Estimates, from a fitted model

For each compound: ML-estimated band gap energy [electron volts]; ML-estimated Debye characteristic temperature [K]; ML-estimated formation enthalpy [eV per atom]; ML-estimated highest phonon frequency ω_max [meV]; ML-estimated melting point [K]
TiMn6Ba7P10, 0.46 280 -1.08 45.0 1622
Tb3Si2IO8, 5.13 387 -3.43 126 2003
CuSbO2I, 1.84 203 -0.96 76.0 890
CuCrSrS3, 1.25 304 -1.27 44.6 1336
AlBi3TeO9 (P63, no. 173), 2.92 316 -1.65 103 1276
Na2SrGe2Se6, 2.33 188 -0.99 40.4 907
BaRe2O8, 4.11 208 -2.05 126 964
arsenic pentaselenide, 1.80 159 -0.08 37.2 512